Output of a DFT surrogate for possibly hypothetical materials:

formula  symmetry  functional  result
CaSnO3  R3c  ML-r2SCAN meta-GGA  mean linear thermal expansion at 300 K 7.1 ppm/K
LiAlC  P63mc  ML-r2SCAN meta-GGA  mean linear thermal expansion at 300 K 9.9 ppm/K
NaAl2O2(PO4)  C2/c  ML-r2SCAN, quasi-harmonic to first order  mean linear thermal expansion at 300 K by r2SCAN 8.9 10⁻⁶/K
OMn3  Fm-3m  ML-r2SCAN meta-GGA  mean linear thermal expansion at 300 K 14.8 ppm/K
V5Te4  P4/mmm  ML-r2SCAN, quasi-harmonic to first order  mean linear thermal expansion at 300 K by r2SCAN 15.0 10⁻⁶/K
BeVCoSi  Fm-3m  ML-r2SCAN, quasi-harmonic to first order  mean linear thermal expansion at 300 K by r2SCAN 8.3 10⁻⁶/K
SrYScCdS6  P21/m  ML-r2SCAN, quasi-harmonic to first order  mean linear thermal expansion at 300 K by r2SCAN 12.9 10⁻⁶/K
CH3KO4S  P21/c  ML-r2SCAN, quasi-harmonic to first order  mean linear thermal expansion at 300 K by r2SCAN 26.2 10⁻⁶/K